Neural-network predictions for materials that may not exist.

We ran ML-r2SCAN, quasi-harmonic to first order on orthorhombic Au₃MgBa₄ [Pmm2, no. 25] and found that its mean linear thermal expansion coefficient at room temperature from r2SCAN is 18.5 ppm/°C.

When Hf4BeC2N [R-3m] is calculated with ML-r2SCAN, quasi-harmonic to first order, the mean linear thermal expansion coefficient at room temperature from r2SCAN is 6.1 ppm/°C.

We ran ML-r2SCAN, quasi-harmonic to first order on rhombohedral Mn₂Mg₃N₄ [R3̄m, no. 166] and found that its mean linear thermal expansion coefficient at room temperature from r2SCAN is 10.6 ppm/°C.

When cubic Zn₃CuY₄ [Im3̄m, no. 229] is calculated with ML-r2SCAN, quasi-harmonic to first order, the mean linear thermal expansion coefficient at room temperature from r2SCAN is 13.5 ppm/°C.

When rhombohedral Fe₁₃V₂Si₄ [R3̄c, no. 167] is calculated with ML-r2SCAN+rVV10, quasi-harmonic to first order, the mean linear thermal expansion coefficient at room temperature from r2SCAN is 10.4 ppm/°C.

When cubic Sc₃SeC [Pm3̄m, no. 221] is calculated with ML-r2SCAN, quasi-harmonic to first order, the mean linear thermal expansion coefficient at room temperature from r2SCAN is 10.5 ppm/°C.

When MgPtSi [Pnma] is calculated with ML-r2SCAN meta-GGA, the average linear thermal expansion coefficient at room temperature is 12.4 ppm/°C.

When BaGe6O13 [R-3] is calculated with ML-r2SCAN meta-GGA, the average linear thermal expansion coefficient at room temperature is 6.0 ppm/°C.

We ran ML-r2SCAN, quasi-harmonic to first order on VWY6 [P-6m2] and found that its mean linear thermal expansion coefficient at room temperature from r2SCAN is 9.3 ppm/°C.

When hexagonal Pr₈SiGe₃O₂ [P6/mmm, no. 191] is calculated with ML-r2SCAN meta-GGA, the average linear thermal expansion coefficient at room temperature is 11.8 ppm/°C.

When ScAlN2 [P3m1] is calculated with ML-r2SCAN meta-GGA, the average linear thermal expansion coefficient at room temperature is 4.4 ppm/°C.

When AgTe2 [I4/m] is calculated with ML-r2SCAN+rVV10, quasi-harmonic to first order, the mean linear thermal expansion coefficient at room temperature from r2SCAN is 19.7 ppm/°C.

When cubic ordered GaSb₀.₂₅As₀.₇₅ [P4̄3m, no. 215] is calculated with ML-r2SCAN+rVV10, quasi-harmonic to first order, the mean linear thermal expansion coefficient at room temperature from r2SCAN is 6.3 ppm/°C.

When tetragonal Pt₃V₇LaO₂₁ [P4/n, no. 85] is calculated with ML-r2SCAN+U, the average linear thermal expansion coefficient at room temperature is 5.4 ppm/°C.

We ran ML-r2SCAN, quasi-harmonic to first order on triclinic Bi₃₃GaIn₃₄O [P1, no. 1] and found that its mean linear thermal expansion coefficient at room temperature from r2SCAN is 10.9 ppm/°C.

We ran ML-r2SCAN, quasi-harmonic to first order on orthorhombic Zr₂MgSrO₆ [Pmc2₁, no. 26] and found that its mean linear thermal expansion coefficient at room temperature from r2SCAN is 8.8 ppm/°C.

We ran ML-r2SCAN meta-GGA on rhombohedral Sr₃GeN₃ [R3̄, no. 148] and found that its average linear thermal expansion coefficient at room temperature is 10.9 ppm/°C.

We ran ML-r2SCAN meta-GGA on cubic Al₃Ir₂₀B₆ [Fm3̄m, no. 225] and found that its average linear thermal expansion coefficient at room temperature is 7.5 ppm/°C.

We ran ML-r2SCAN, quasi-harmonic to first order on rhombohedral Sc₂Zr₂S₅ [R3̄m, no. 166] and found that its mean linear thermal expansion coefficient at room temperature from r2SCAN is 12.6 ppm/°C.

We ran ML-r2SCAN meta-GGA on ZrMnCu8Au8 [P-31m] and found that its average linear thermal expansion coefficient at room temperature is 16.3 ppm/°C.

When CaPa2MoO8 [Cmmm] is calculated with ML-r2SCAN, quasi-harmonic to first order, the mean linear thermal expansion coefficient at room temperature from r2SCAN is 4.8 ppm/°C.

We ran ML-r2SCAN, quasi-harmonic to first order on orthorhombic Ni₂CoMn [Immm, no. 71] and found that its mean linear thermal expansion coefficient at room temperature from r2SCAN is 11.8 ppm/°C.

When Zn4BeSe5 [I-4] is calculated with ML-r2SCAN, quasi-harmonic to first order, the mean linear thermal expansion coefficient at room temperature from r2SCAN is 8.1 ppm/°C.

We ran ML-r2SCAN+rVV10 on orthorhombic Ag₂Ta₂GeS₈ [Pnma, no. 62] and found that its average linear thermal expansion coefficient at room temperature is 11.1 ppm/°C.

We ran ML-r2SCAN meta-GGA on monoclinic Co₃RbO₆ [C2/m, no. 12] and found that its average linear thermal expansion coefficient at room temperature is 8.5 ppm/°C.

When cubic SnOs₂Th [Fm3̄m, no. 225] is calculated with ML-r2SCAN, quasi-harmonic to first order, the mean linear thermal expansion coefficient at room temperature from r2SCAN is 12.5 ppm/°C.

We ran ML-r2SCAN meta-GGA on monoclinic W₅S₈ [C2/m, no. 12] and found that its average linear thermal expansion coefficient at room temperature is 7.2 ppm/°C.

When cubic AlRu₃ [Pm3̄m, no. 221] is calculated with ML-r2SCAN, quasi-harmonic to first order, the mean linear thermal expansion coefficient at room temperature from r2SCAN is 8.3 ppm/°C.

When TaNbC2 [R-3m] is calculated with ML-r2SCAN+rVV10, quasi-harmonic to first order, the mean linear thermal expansion coefficient at room temperature from r2SCAN is 6.3 ppm/°C.

We ran ML-r2SCAN, quasi-harmonic to first order on cubic RuRe₃Fe₄Nb₄ [P4̄3m, no. 215] and found that its mean linear thermal expansion coefficient at room temperature from r2SCAN is 6.0 ppm/°C.

When monoclinic GaAsO₄·H₂O [C2/c, no. 15] is calculated with ML-r2SCAN, quasi-harmonic to first order, the mean linear thermal expansion coefficient at room temperature from r2SCAN is 10.1 ppm/°C.

We ran ML-r2SCAN meta-GGA on rhombohedral NbV₃Li₄O₁₂ [R3, no. 146] and found that its average linear thermal expansion coefficient at room temperature is 15.8 ppm/°C.